Approximate values: calculated results with some random noise added.

For GaSb₀.₉₃₇₅As₀.₀₆₂₅/InSb₀.₂₅As₀.₇₅ grown on GaSb(001), we find the approximate HSE06 + SOC barrier height for holes going from GaAs₀.₀₆₂₅Sb₀.₉₃₇₅ to InAs₀.₇₅Sb₀.₂₅ to be about 0.4 eV.
At the approximate DFT (r2SCAN) level, the trap level E_t − E_v (2+/+) for a nearest-neighbor Pt_Si–S_Si pair in Si-I is about -0.19 eV.
The short answer is that the approximate DFT (r2SCAN) E_seg (relative to bulk Si₀.₅Ge₀.₅) for Al substituting for Ge or Si at the Si₀.₅Ge₀.₅/Si(111) heterointerface (sheet concentration of 0.65×10¹⁴ atoms/cm²) (remark: the alloy is an ordered stand-in) is about 0.06 eV.
For a nearest-neighbor N_C–P_C pair in 4H-SiC, the association energy (energy released on pairing) for neutral pair from neutral constituents at the approximate hybrid DFT (HSE06) level of theory is about 0.3 eV.
Note on monolayer WS₂ supported on Ni(111): ideal work of separation (unrelaxed) with approximate r2SCAN+rVV10 is about 1.8 J/m².
The approximate DFT (r2SCAN) work of separation W_sep without relaxation for the a-ZrO₂/Al₃Zn interface (remark: a learned potential made the glass) is about 1.74 J/m².
The approximate r2SCAN+rVV10 with HSE06 band edges value of the barrier height for holes going from PtTeSe to Mo₀.₂₅W₀.₇₅Te₂ for a vertical W₀.₇₅Mo₀.₂₅Te₂/PtTeSe heterostructure of monolayers (remark: this method failed a lab check: barrier for holes) is about -0.53 eV.
According to approximate DFT (r2SCAN), the migration barrier in the (0 0 1) plane for Ag migration by the interstitial mechanism in BeO (P63mc, wurtzite, charge +1) (remark: In r2SCAN a form with the displaced host atom further from the guest, or the host further rearranged, lies up to 0.2 eV below the lowest compact form) equals about 0.8 eV.
Evaluating the partitioning energy (bulk Si₀.₅Ge₀.₅ minus bulk Ge) for interstitial Cu at the Si₀.₅Ge₀.₅/Ge(001) interface (sheet concentration of 1.55×10¹⁴ atoms/cm²) (remark: another sort of site lies lower; the alloy is an ordered stand-in) with approximate DFT (r2SCAN) gives about -0.4 eV.
Based on approximate r2SCAN with HSE06 band edges, the n-type Schottky barrier for Sm/In₂AsP(001) (remark: this method failed a lab check: a barrier's change between two contacts on one III–V crystal; this method failed a lab check: a barrier's change between two nitrides or other such compounds on Si or Ge; 4f levels left out) is estimated at about 0.38 eV.
System: Bi2Te2Se on In2Se3-oct (remark: this method failed a lab check: barrier for holes); functional: approximate r2SCAN+rVV10 with HSE06 band edges; barrier height for holes going from In₂Se₃-oct to Bi₂Te₂Se: about -0.8 eV.
The entry for Si on Hf's site next to interstitial H in monoclinic HfO2 (P21/c) records the approximate hybrid DFT (HSE06) association energy (energy released on pairing) for neutral pair from neutral constituents as 1.90 eV.
[approximate DFT (r2SCAN)] The activation energy for diffusion for vacancy-mediated In diffusion on the Ir sublattice in fcc Ir (Fm3̄m, no. 225) is about 4.1 eV.
Within approximate hybrid DFT (HSE06), the impurity transfer energy from bulk GaAs to bulk In₀.₅Ga₀.₅P for Si in place of Ga or In at the interface of In0.5Ga0.5P on GaAs(001) (1.56×10¹⁴ per cm²) comes to about -0.17 eV.
Next is Sn substituting for Ge or Si at the Si₀.₅Ge₀.₅/Si(110) heterointerface (sheet concentration of 1.19×10¹⁴ atoms/cm²) (remark: the alloy is an ordered stand-in), where approximate hybrid DFT (HSE06) puts the site energy when replacing silicon in the interior of Si₀.₅Ge₀.₅, with the main interface site taken as zero at 0.04 eV.
For reference, the approximate LDA (Quantum ESPRESSO, on a learned potential's structure) GB segregation energy E_seg per defect for a Σ9(114) grain boundary in Ir with P in hole 1 and H in hole 3 is -1.25 eV.
In this work, the association energy (energy released on pairing) for neutral pair from neutral constituents for a nearest-neighbor Be_Ga–Hᵢ pair in zinc-blende GaAs (F4̄3m, no. 216) at the approximate hybrid DFT (HSE06) level is about 2.5 eV.
